# Machine-learning estimates for materials that may not exist

| Formula | Symmetry | System | Theory | Remark | Result |
|---|---|---|---|---|---|
| amorphous Ge32Ga33Te35 | - | - | ML-r2SCAN+rVV10 | a learned potential made the glass | mass density ρm 5.4 g/cc |
| AuTaP | Fm-3m | (111) surface | ML-RPBE | - | ΔE_O (RPBE) -0.6 eV |